Estimated by a model fitted to DFT

At the ML-estimated r2SCAN level, Sb_Ti–V_Ti pair in TiN (rock-salt) shows a migration barrier of 3.87 eV.
At the ML-predicted r2SCAN level, interstitial Cr diffusion in ZrO2 [P42/nmc] (tetragonal, charge +3) shows a rate-limiting migration barrier of 2.4 eV.
At the ML-HSE06 level, interstitial Sb atoms in charge state +3 in YF3 (orthorhombic) shows a rate-limiting migration barrier of 1.64 eV.
At the ML-r2SCAN level, interstitial Au in charge state +2 in HfO2 [P21/c] (monoclinic) shows a migration energy of 3.14 eV.
According to estimated HSE06, vacancy-assisted Sc on Zn sites (with V_Zn) carrying total charge -1 in ZnS (zinc-blende) has an energy barrier for diffusion (excluding formation) of 1.44 eV.
According to estimated HSE06, Ta on the Ga site paired with a Ga vacancy in the -2 charge state in GaP [F-43m] (zinc-blende) has a migration barrier of 2.21 eV.
According to ML-predicted r2SCAN, Ta atom at an interstitial site [+4] in CdTe (zinc-blende) has a rate-limiting migration barrier of 1.42 eV.
According to surrogate r2SCAN, Pd on the Zr site paired with a Zr vacancy in ZrN [Fm-3m] (rock-salt) has a kinetic barrier to long-range diffusion of 3.19 eV.
At the ML-estimated r2SCAN level, interstitial iron diffusion in Ga2O3 [C2/m] (β-phase, charge +1) shows a diffusion barrier of 0.13 eV.
At the estimated r2SCAN level, interstitial Co diffusion in C [Fd-3m] (diamond-cubic, charge +2) shows a migration barrier of 1.17 eV.
According to estimated r2SCAN, the Sb_Ge-V_Ge pair [+1] in Ge [Fd-3m] (diamond-cubic) has a diffusion barrier of 0.91 eV.
According to estimated r2SCAN, Y migration by the vacancy mechanism in Au [Fm-3m] (fcc, on Au's site, paired with a vacancy of Au) has an activation energy for migration of 0.93 eV.
According to surrogate r2SCAN, P on the As site paired with a As vacancy with charge -2 in AlAs [F-43m] (zinc-blende) has a migration enthalpy of 2.56 eV.
According to ML-predicted r2SCAN, Be atom at an interstitial site in the +2 charge state in CaF2 [Fm-3m] (fluorite-type) has a rate-limiting migration barrier of 0.97 eV.
At the estimated r2SCAN level, O_C + V_C complex in charge state -1 in 3C-SiC shows a migration barrier of 3.9 eV.
According to ML-predicted r2SCAN, B-site Ti with an adjacent B vacancy carrying total charge -4 in BAs (zinc-blende) has a long-range migration barrier of 3.68 eV.